These calculated values have been blurred a little, so none is exact.

Going by approximate PBE0, the transition level ε(+2/0) measured from the VBM for the Ga–vacancy complex (Ga_Al–V_O) in α-aluminum oxide (R-3c) should be 3.7 eV.
Going by approximate HSE06, the interfacial segregation energy relative to bulk Si0.5Ge0.5 for tellurium replacing germanium or silicon at the interface of Si0.5Ge0.5 grown on (001)-oriented germanium (sheet concentration of 1.55×10¹⁴ atoms/cm²) (remark: the alloy is an ordered stand-in) should be 0.04 eV.
Within the approximate r2SCAN approximation, the E_m (3D) for the F–vacancy pair moving on the O sublattice in bixbyite scandia (Ia-3, charge state +3) (remark: The guest and the vacancy have formal charges of one sign, so they may repel, and be kept together only by the definition) takes the value about 0.90 eV.
Based on approximate r2SCAN, the E_rel (lowest found at r = 5.02 Å, q = +2, zero at the nearest pair) for the Hf–vacancy complex (Hf_Zr–V_O) in m-zirconium dioxide is estimated at 0.04 eV.
The transition level ε(+2/+1) measured from the VBM that approximate HSE06 assigns to the N–S complex (N_O–S_O) in zinc(II) oxide (remark: N_O–S_O can rearrange into a lower defect) is about 0.6 eV.
What does approximate HSE06 give for the transition level ε(0/−1) measured from the VBM of the N–H complex (N_As–H_i) in gallium(III) arsenide (remark: the host may rearrange around N_As–H_i(-1))? about 1.1 eV.
We report the approximate HSE06 transition level ε(+2/+1) measured down from the CBM for Al on Ti's site next to a vacancy of O in rutile TiO2 (P42/mnm) (remark: sensitive to the host's soft mode) as 2.88 eV.
Based on approximate r2SCAN, the transition level ε(−1/−3) measured from the VBM for N on O's site next to Sr on Hf's site in monoclinic HfO2 (P21/c) is estimated at about 1.94 eV.
Approximate r2SCAN predicts the formation energy ΔE_f per vacancy for the Mn–vacancy pair moving on the Pt sublattice in platinum (remark: In r2SCAN the guest polarises the host, so that the supercell has 16 Bohr magnetons at the lowest form, and 8 at the saddle) to be 0.83 eV.
Q: What is the approximate r2SCAN transition level ε(+1/0) measured from the VBM for the Nb–Sb complex (Nb_Sn–Sb_Sn) in rutile stannic oxide (P42/mnm) (remark: at or just beyond a band edge in HSE06)? A: 1.78 eV.
When a-Nb0.7Ga0.3O2.2 in contact with 4H-SiC (remark: a learned potential made the glass) is treated with approximate r²SCAN with hybrid band edges, the valence band offset (barrier for holes) is about 1.84 eV.
With the approximate r2SCAN functional, the upper bound for the barrier height of long-range 3-D migration for Co migration by the interstitial mechanism in InGaAs2 (P-4m2, ordered zinc-blende, charge +1, unpaired electrons: 2) (remark: The search reached its limit of time before it had tried every likely hop, so a lower path is likelier than usual) works out to 0.14 eV.
The predicted highest saddle-point energy for solute jumps for the Cu–vacancy pair moving on the Zn sublattice in zinc telluride (charge state -3) (remark: The guest and the vacancy have formal charges of one sign, so they may repel, and be kept together only by the definition), using approximate r2SCAN, is about 1.1 eV.
The approximate r²SCAN+rVV10 with HSE06 band edges value of the valence band discontinuity ΔE_v (positive if higher in CoF2) for P42/mnm CoF2(100) on Fm-3m KH(110) is -0.75 eV.
If approximate r2SCAN is used for the Cu–vacancy pair moving on the Ti sublattice in hcp titanium (P63/mmc), the resulting diffusion activation energy is 3.3 eV.
